Estimates for ideal, clean interfaces

formula, functional, remark, result
Cs2SnCl6(111) (Fm-3m) on a KBrO3(11-20) (R3m) substrate, ML-predicted r2SCAN+rVV10, -, work of separation (WoS) 0.26 J m⁻²
I4/mcm CuAl2(101) on R-3 BaSnF6(01-12), ML-predicted r2SCAN+rVV10, this method failed a lab check: work of separation, work of separation (WoS) 0.7 J m⁻²
Ca(111) deposited on OsB2(110), ML-predicted r2SCAN+rVV10, "this method has passed no lab check, and failed one on pairs that react", interfacial cleavage energy 2.68 J m⁻²
PdTe(10-10) (P6_3/mmc) on a NbB(010) (Cmcm) substrate, ML-predicted r2SCAN+rVV10, -, work of separation (WoS) 3.22 J m⁻²